Values estimated by a neural network

Calculations on the (100) surface of Sr3Ti2O7 (I4/mmm) (from the bulk band edges) with ML-r2SCAN meta-GGA yield an ionization potential of 4.79 eV.

With ML-r2SCAN+rVV10, we obtain for the trigonal InAl2BiSb2 (01-12) surface (P3m1, #156) an ionization potential of 4.77 eV.

Calculations on monoclinic ZrTbO2(O2) (Cm, #8) with ML-r2SCAN meta-GGA yield an electronic permittivity of 4.38.

With ML-r2SCAN+rVV10, we obtain for a neutral S vacancy defect in monoclinic BeHgBi2S5 (P21, #4) (S-rich) a formation energy of 1.25 eV.

Calculations on NiPSe (Pbcn) with ML-r2SCAN meta-GGA (remark: without LO-TO splitting) yield a highest zone-center phonon of 451 cm-1.

With ML-r2SCAN meta-GGA, we obtain for orthorhombic Ca2V(O2)2Br3 (Cmcm, #63) a shear modulus of 11.4 GPa.

With ML-r2SCAN+D3, we obtain for amorphous Ge28Si18S54 (remark: a learned potential made the glass) a predicted gap without tail states of 2.02 eV.

Calculations on amorphous SiO2-La2O3-Li2O (molar ratio 74.2:20.1:5.7) with ML-r2SCAN+rVV10 (remark: a learned potential made the glass) yield a Young's modulus of 72 GPa.

Calculations on the a-SiO2/a-HfO2 heterostructure with a ternary oxide interlayer of 50 cation% Ga and 50 cation% Tl at a cation sheet density of 10.9×10¹⁴ cm⁻² with ML-r2SCAN meta-GGA (remark: a learned potential made the glass; this method failed a lab check; the HfO2 is largely crystalline) yield a threshold shift of -0.747 V.

Calculations on amorphous Ta0.9Ga0.1O2.4 on SiGe with ML-r2SCAN with hybrid band edges (remark: a learned potential made the glass; this method failed a lab check) yield an electron barrier of 0.98 eV.

With ML-r2SCAN+rVV10, we obtain for amorphous H64Sc36 (mass density 2.707 g cm⁻³) (remark: a learned potential made the glass) a formation energy of -0.49 eV/atom.

Calculations on interstitial Co in cubic cadmium selenide (F-43m, #216) with an ML model of the study of a defect (r2SCAN, against HSE06's band edges) (remark: further charges may be stable) yield a defect's formation energy in mid-gap, under the growth that favours it of 0.96 eV.